Surrogate-model predictions

Calculations on KMgF3(100) [Pm-3m] deposited on SrZrO3(001) [Pnma] with estimated r2SCAN+rVV10 yield a work of separation of 1.2 J/m².

Calculations on P63/mmc NiSb(10-10) on Fdd2 Au2O3(010) with estimated r2SCAN+rVV10 (remark: this method failed a lab check: work of separation) yield a work of separation of 2.5 J/m².

Calculations on the Be(0001)–V2O5(001) interface with estimated r2SCAN+rVV10 (remark: this method failed a lab check: a work of adhesion's change between two substrates) yield a work of separation of 2 J/m².

With estimated r2SCAN+rVV10, we obtain for SrPd2(100) [Fd-3m] deposited on LiOH(001) [P4/nmm] (remark: this method failed a lab check: work of separation) a work of separation of 0.9 J/m².